Approximate values from a learned model for real and hypothetical materials.

At the ML-DFT (r2SCAN) level, the interface between CaOs and a-Al2O3, with 2 interfacial O atoms per nm² (remark: a learned potential made the glass; this method failed a lab check) shows a WF_eff of 3.26 eV.
According to ML-DFT (r2SCAN), the interface between La3Ta and a-ZrO2 (remark: a learned potential made the glass; this method failed a lab check) has a WF_eff of 3.58 eV.
At the ML-DFT (r2SCAN) level, the interface between Ti3Mo and a-Al2O3, with 7 interfacial O atoms per nm² (remark: a learned potential made the glass; this method failed a lab check) shows a WF_eff of 3.68 eV.
According to ML-DFT (r2SCAN), the interface between Pt3Ni and a-HfO2 (remark: a learned potential made the glass; this method failed a lab check) has a WF_eff of 4.97 eV.
According to ML-DFT (r2SCAN), the interface between AgZr and a-HfO2 (remark: a learned potential made the glass; this method failed a lab check) has a WF_eff of 3.58 eV.
At the ML-DFT (r2SCAN) level, crystalline W3HfC4 on amorphous SiO2 (remark: a learned potential made the glass; this method failed a lab check) shows a WF_eff of 4.06 eV.
At the ML-DFT (r2SCAN) level, the interface between crystalline Ir3Tc and a-ZrO2 (remark: a learned potential made the glass; this method failed a lab check) shows a WF_eff of 4.78 eV.
At the ML-DFT (r2SCAN) level, crystalline Rh3NbN4 on amorphous ZrO2 with 7 O/nm² between them (remark: a learned potential made the glass; this method failed a lab check) shows a WF_eff of 5.34 eV.
At the ML-DFT (r2SCAN) level, the interface between Ti3La and a-HfO2, with 2 interfacial O atoms per nm² (remark: a learned potential made the glass; this method failed a lab check) shows a WF_eff of 3.35 eV.
At the ML-DFT (r2SCAN) level, the interface between crystalline Mo3HfC4 and a-HfO2 (remark: a learned potential made the glass; this method failed a lab check) shows a WF_eff of 4.25 eV.
At the ML-DFT (r2SCAN) level, FeSi3 on amorphous HfSiO4 (remark: a learned potential made the glass; this method failed a lab check) shows a WF_eff of 4.39 eV.
According to ML-DFT (r2SCAN), Sb3Ti on amorphous ZrO2 (remark: a learned potential made the glass; this method failed a lab check) has a WF_eff of 4.30 eV.